# Learned estimates of DFT results for known or invented materials

| Compound | Symmetry | Theory | Atomization energy per atom with SOC [eV/atom] |
|---|---|---|---|
| HoPd2Bi | Pm, monoclinic | ML-r2SCAN+rVV10 | 4.50 |
| Y2Pt3GaIn4 | P-4m2, tetragonal | ML-r2SCAN meta-GGA | 4.24 |
| Ni2PtSi2 | P4/mbm, tetragonal | ML-r2SCAN meta-GGA | 5.23 |
| CaMg2Au4Ga | R-3m, rhombohedral | ML-r2SCAN meta-GGA | 3.37 |
| Ca6PbO8 | Fm-3m, cubic | ML-r2SCAN meta-GGA | 5.25 |
| Fe2Rh5Pt | I4/mmm, tetragonal | ML-r2SCAN meta-GGA | 5.22 |
| Ba3SrNi2TeS3 | P2/m, monoclinic | ML-r2SCAN+rVV10 | 4.62 |
| Ca5Au2Ge2 | Cmce, orthorhombic | ML-r2SCAN meta-GGA | 3.52 |
| Cu2SnP | P-1, triclinic | ML-r2SCAN meta-GGA | 3.56 |
| ZrNi9Sn2 | Pmm2, orthorhombic | ML-r2SCAN meta-GGA | 4.62 |
| MgCd7Te8 | F-43m, cubic | ML-r2SCAN+rVV10 | 2.37 |
| Ba6PtRu2O12Cl2 | P-3m1 | ML-r2SCAN meta-GGA | 5.19 |